Estimates for ideal, clean interfaces

Formula  Functional  Work of separation [J/m²]
Ni3B (010) with a ScAl3 (111) overlayer  ML-predicted r2SCAN+rVV10  4.61